Machine-learning estimates, not calculations

P63/mmc Zn(0001) on Fddd TiSi2(001) by ML-r2SCAN+rVV10 -> ideal work of separation 1.91 J m⁻²
P63/mmc C(0001) on Fm-3m Pt(100) by ML-r2SCAN+rVV10 -> ideal work of separation 0.57 J m⁻²
Pnma SrCaSi (001) with a P-31m Ta2N (10-10) overlayer by ML-r2SCAN+rVV10 (remark: this method failed a lab check: work of separation) -> ideal work of separation 1.97 J m⁻²
Pnma HfSi (001) with a P6/mmm HfB2 (11-20) overlayer by ML-r2SCAN+rVV10 -> ideal work of separation 3.19 J m⁻²
I4_1md TaP (001) with a P4/mmm MnPt (001) overlayer by ML-r2SCAN+rVV10 -> ideal work of separation 4.59 J m⁻²
I4_1/amd HfSiO4 (110) with a Pm-3m Na3OCl (100) overlayer by ML-r2SCAN+rVV10 -> ideal work of separation 0.82 J m⁻²
P6_3mc ZnS (0001)A with a P6_3/mcm Sc5Ge3 (0001) overlayer by ML-r2SCAN+rVV10 (remark: this method failed a lab check: work of separation) -> ideal work of separation 2.22 J m⁻²
I4_1/amd TaBO4 (110) with a P4_2/mnm CrO2 (101) overlayer by ML-r2SCAN+rVV10 (remark: this method failed a lab check: work of separation) -> ideal work of separation 1.7 J m⁻²
Fm-3m HgPo(100) on I41/amd WB(001) by ML-r2SCAN+rVV10 -> ideal work of separation 1.66 J m⁻²
P-3m1 Nd2O2Se (01-11) with a Pm-3m Ca3SnO (110) overlayer by ML-r2SCAN+rVV10 -> ideal work of separation 0.77 J m⁻²
Fd-3m HfMo2 (111) with an Im-3m W (110) overlayer by ML-r2SCAN+rVV10 -> ideal work of separation 6.14 J m⁻²
Cc Ga2Se3 (010) with a F-43m GaN (110) overlayer by ML-r2SCAN+rVV10 -> ideal work of separation 0.86 J m⁻²
P6/mmm MgB2 (10-10) with a Pnma Pt2Ge3 (201) overlayer by ML-r2SCAN+rVV10 -> ideal work of separation 2.57 J m⁻²
Fm-3m RbI(110) on Pbca HfO2(011) by ML-r2SCAN+rVV10 -> ideal work of separation 0.69 J m⁻²
Pm-3m MgPd (110) with an Im-3m Na (100) overlayer by ML-r2SCAN+rVV10 -> ideal work of separation 1.02 J m⁻²
Pnma Pt2Ge3(100) on I-42d AgAlTe2(103) by ML-r2SCAN+rVV10 (remark: this method failed a lab check: work of separation) -> ideal work of separation 1.51 J m⁻²
Pnma ScAlO3 (100) with a Fd-3m MgCu2 (110) overlayer by ML-r2SCAN+rVV10 (remark: this method failed a lab check: work of separation) -> ideal work of separation 1.68 J m⁻²
I4/mmm TiAl3(001) on Fm-3m PtSn2(111) by ML-r2SCAN+rVV10 -> ideal work of separation 2.07 J m⁻²
Pm-3m ZrRu (100) with a Pm-3m LaMg (110) overlayer by ML-r2SCAN+rVV10 -> ideal work of separation 3.99 J m⁻²
Fm-3m Rb2Se (110) with a Pbam Bi2Al4O9 (100) overlayer by ML-r2SCAN+rVV10 -> ideal work of separation 0.81 J m⁻²
La(001) on PdCoO2(01−12) (delafossite structure) by ML-r2SCAN+rVV10 (remark: this method has passed no lab check, and failed one on pairs that react) -> ideal work of separation 3.14 J m⁻²
P213 ZrOS(110) on Pnma LaScO3(100) by ML-r2SCAN+rVV10 -> ideal work of separation 1.66 J m⁻²
Pnma PtSi (100) with a Pm-3n W (111) overlayer by ML-r2SCAN+rVV10 -> ideal work of separation 5.37 J m⁻²
P-3m1 MgAl2C2 (0001) with an Im-3m Li (100) overlayer by ML-r2SCAN+rVV10 (remark: this method failed a lab check: work of separation) -> ideal work of separation 1.08 J m⁻²
P-4m2 Ga2AsP (100) [zincblende (110)] with a F-43m GaAs (100) overlayer by ML-r2SCAN+rVV10 -> ideal work of separation 1.12 J m⁻²
P4/mmm PdHg(110) on C2/m TiO(001) by ML-r2SCAN+rVV10 -> ideal work of separation 1.93 J m⁻²
P4/mmm FePt(001) on I41/amd TiO2(101) by ML-r2SCAN+rVV10 (remark: this method failed a lab check: work of separation) -> ideal work of separation 1.8 J m⁻²
I4/mmm Sr2ZnN2 (110) with a Fm-3m ZrN (100) overlayer by ML-r2SCAN+rVV10 (remark: this method failed a lab check: work of separation) -> ideal work of separation 1.47 J m⁻²
R-3c Ti2O3 (11-20) with a Fm-3m Ni (111) overlayer by ML-r2SCAN+rVV10 -> ideal work of separation 2.51 J m⁻²
I-42d MgGeP2 (110) with a Fm-3m Ca (110) overlayer by ML-r2SCAN+rVV10 (remark: this method failed a lab check: work of separation) -> ideal work of separation 2.21 J m⁻²
P-4m2 InGaSb2 (100) [zincblende (110)] with an Im-3m Ta (100) overlayer by ML-r2SCAN+rVV10 (remark: this method failed a lab check: work of separation) -> ideal work of separation 2.78 J m⁻²
F-43m InP (110) with an I4/mmm Ca2ZnN2 (001) overlayer by ML-r2SCAN+rVV10 -> ideal work of separation 0.71 J m⁻²